| Compound | Space group | System | Method | Remark | Result |
|---|---|---|---|---|---|
| TiNb$_{6}$Pt | P2/m, monoclinic | - | ML-r2SCAN meta-GGA | - | K$_{0}$ 184 GPa |
| potassium zirconium fluoride | P6$_{3}$mc, hexagonal | - | ML-r2SCAN meta-GGA | - | electron effective mass 16.6 m₀ |
| Zr3Mg on amorphous HfO2 | - | - | ML-r2SCAN meta-GGA | a learned potential made the glass | work of separation with slabs frozen at the interface geometry 2.73 J/m² |
| ordered GaTe$_{0.5}$S$_{2.5}$ | P1, triclinic | - | ML-r2SCAN+rVV10 | - | electron effective mass 0.85 m₀ |
| GeAsSe | Pnna, orthorhombic | selenium-site bromine | ML-HSE06 hybrid DFT | further charges may be stable | (+/0) donor level above the valence band 1.59 eV |
| Ac$_{3}$TaO$_{7}$ | C222$_{1}$, orthorhombic | - | ML-HSE06 hybrid DFT | - | electronic dielectric constant 3.99 |
| barium bismuth niobate | Cmc2$_{1}$, orthorhombic | - | ML-HSE06 hybrid DFT | - | electronic dielectric constant 5.08 |
| Ag$_{2}$MnTi$_{2}$S$_{6}$ | P$\bar{3}$1m, trigonal | - | ML-r2SCAN meta-GGA | without LO-TO splitting | maximum zone-center phonon frequency (no LO-TO splitting) 340 cm-1 |
| SrSmErAl$_{2}$O$_{7}$ | P$\bar{1}$, triclinic | - | ML-r2SCAN meta-GGA | without LO-TO splitting | maximum zone-center phonon frequency (no LO-TO splitting) 791 cm-1 |
| (013)-oriented BaAg$_{8}$S$_{5}$ surface | P2$_{1}$/m, monoclinic | - | ML-r2SCAN meta-GGA | - | ionization energy 5.01 eV |
| MgMnO$_{2}$ | Pc, monoclinic | temperature: 300 | ML-r2SCAN meta-GGA | - | lattice contribution to the thermal conductivity at 300 K (directional average, single isotope per element, r2SCAN + BTE) 21.1 W/(m·K) |
| CaMnHf2Se6 | F-43m | temperature: 300 | ML-r2SCAN meta-GGA | - | lattice contribution to the thermal conductivity at 300 K (directional average, single isotope per element, r2SCAN + BTE) 1.53 W/(m·K) |